At the ML-r2SCAN+U level, barium copper vanadium oxide (Ba₂CuVO₆) (Fm3̄m) (at a temperature of 300 K) shows an anharmonic phonon linewidth as a percentage of phonon frequency (weighted by heat capacity) of 3.10.

According to ML-r²SCAN, SrMg2FeH8 (Pmc21) (at 300 K) has an anharmonic phonon linewidth as a percentage of phonon frequency (weighted by heat capacity) of 3.13.

At the ML-r²SCAN level, KWO₂F₃ (P4/mbm) (at a temperature of 300 K) shows an anharmonic phonon linewidth as a percentage of phonon frequency (weighted by heat capacity) of 7.12.

According to ML-r2SCAN+rVV10, Ca₂SeBr₂ (R3̄m) (at a temperature of 300 K) has an anharmonic phonon linewidth as a percentage of phonon frequency (weighted by heat capacity) of 1.47.

According to ML-r²SCAN, Y3BO6 (Cmc21) (at 300 K) has an anharmonic phonon linewidth as a percentage of phonon frequency (weighted by heat capacity) of 1.90.

At the ML-r²SCAN level, barium zirconium oxide (Ba₂ZrO₄) (I4/mmm) (at a temperature of 300 K) shows an anharmonic phonon linewidth as a percentage of phonon frequency (weighted by heat capacity) of 4.40.

According to ML-r2SCAN+rVV10, strontium yttrium copper telluride (SrYCuTe₃) (P2₁/m) (at a temperature of 300 K) has an anharmonic phonon linewidth as a percentage of phonon frequency (weighted by heat capacity) of 3.21.

According to ML-r2SCAN+rVV10, barium silver uranium sulfide (Ba₃AgUS₆) (R3̄c) (at a temperature of 300 K) has an anharmonic phonon linewidth as a percentage of phonon frequency (weighted by heat capacity) of 6.81.

At the ML-r²SCAN level, radium yttrium sulfide (RaY₂S₄) (Cmcm) (at a temperature of 300 K) shows an anharmonic phonon linewidth as a percentage of phonon frequency (weighted by heat capacity) of 1.90.

According to ML-r²SCAN, aluminum cadmium lead oxide (Al₂Cd₃Pb₄O₁₄) (C2/m) (at a temperature of 300 K) has an anharmonic phonon linewidth as a percentage of phonon frequency (weighted by heat capacity) of 3.23.

According to ML-r²SCAN, AgBSe₂ (I4̄2d) (at a temperature of 300 K) has an anharmonic phonon linewidth as a percentage of phonon frequency (weighted by heat capacity) of 4.06.

At the ML-r2SCAN+U level, Ra₂FeTeO₆ (Fm3̄m) (at a temperature of 300 K) shows an anharmonic phonon linewidth as a percentage of phonon frequency (weighted by heat capacity) of 2.59.

At the ML-r²SCAN level, strontium manganese hafnium sulfide (Sr₂Mn₂HfS₅) (C2/m) (at a temperature of 300 K) shows an anharmonic phonon linewidth as a percentage of phonon frequency (weighted by heat capacity) of 2.83.

At the ML-r²SCAN level, Sr₄N₂FBr (P3̄m1) (at a temperature of 300 K) shows an anharmonic phonon linewidth as a percentage of phonon frequency (weighted by heat capacity) of 4.17.

According to ML-r2SCAN+rVV10, potassium lithium osmium bromide (KLiOsBr₆) (P3̄1c) (at a temperature of 300 K) has an anharmonic phonon linewidth as a percentage of phonon frequency (weighted by heat capacity) of 4.99.

At the ML-r²SCAN level, copper antimony ditelluride (C2/m) (at a temperature of 300 K) shows an anharmonic phonon linewidth as a percentage of phonon frequency (weighted by heat capacity) of 5.09.

According to ML-r²SCAN, niobium oxide phosphate (C2/c) (at a temperature of 300 K) has an anharmonic phonon linewidth as a percentage of phonon frequency (weighted by heat capacity) of 2.38.

According to ML-r2SCAN+rVV10, rubidium lithium aluminum nitride (Rb₂LiAlN₂) (Ibam) (at a temperature of 300 K) has an anharmonic phonon linewidth as a percentage of phonon frequency (weighted by heat capacity) of 2.22.

At the ML-r²SCAN level, zinc calcium fluoride (ZnCa₂F₆) (I4/mmm) (at a temperature of 300 K) shows an anharmonic phonon linewidth as a percentage of phonon frequency (weighted by heat capacity) of 6.49.

According to ML-r2SCAN+U, aluminum chromium fluoride (AlCrF₆) (P1̄) (at a temperature of 300 K) has an anharmonic phonon linewidth as a percentage of phonon frequency (weighted by heat capacity) of 1.42.

According to ML-r²SCAN, Si₄Ge₄P₁₂PdPt₃ (I4̄) (at a temperature of 300 K) has an anharmonic phonon linewidth as a percentage of phonon frequency (weighted by heat capacity) of 0.54.

At the ML-r²SCAN level, NaBeP (P63/mmc) (at 300 K) shows an anharmonic phonon linewidth as a percentage of phonon frequency (weighted by heat capacity) of 1.31.

At the ML-r2SCAN+rVV10 level, Sr3SeS2 (P-3m1) (at 300 K) shows an anharmonic phonon linewidth as a percentage of phonon frequency (weighted by heat capacity) of 0.93.

According to ML-r2SCAN+rVV10, CaMgSe₄O₁₂F₄ (P2₁) (at a temperature of 300 K) has an anharmonic phonon linewidth as a percentage of phonon frequency (weighted by heat capacity) of 4.48.

At the ML-r2SCAN+U level, MgMnF6 (R-3) (at 300 K) shows an anharmonic phonon linewidth as a percentage of phonon frequency (weighted by heat capacity) of 1.90.

According to ML-r²SCAN, GdErMoHO₆F (C2/c) (at a temperature of 300 K) has an anharmonic phonon linewidth as a percentage of phonon frequency (weighted by heat capacity) of 4.26.

At the ML-r²SCAN level, sodium tin selenide (Na₂Sn₂Se₃) (I2₁3) (at a temperature of 300 K) shows an anharmonic phonon linewidth as a percentage of phonon frequency (weighted by heat capacity) of 6.50.

According to ML-r2SCAN+rVV10, As₄PdSeS₂ (C2) (at a temperature of 300 K) has an anharmonic phonon linewidth as a percentage of phonon frequency (weighted by heat capacity) of 1.16.

According to ML-r²SCAN, Ba₄SiN₄ (P222₁) (at a temperature of 300 K) has an anharmonic phonon linewidth as a percentage of phonon frequency (weighted by heat capacity) of 3.93.

According to ML-r2SCAN+U, copper zirconium oxide (Cu₃ZrO₅) (P1̄) (at a temperature of 300 K) has an anharmonic phonon linewidth as a percentage of phonon frequency (weighted by heat capacity) of 2.82.

At the ML-r2SCAN+rVV10 level, In₃Te₂WSeS₃ (Cmcm) (at a temperature of 300 K) shows an anharmonic phonon linewidth as a percentage of phonon frequency (weighted by heat capacity) of 1.28.

At the ML-r²SCAN level, BaSnF6 (R-3) (at 300 K) shows an anharmonic phonon linewidth as a percentage of phonon frequency (weighted by heat capacity) of 4.16.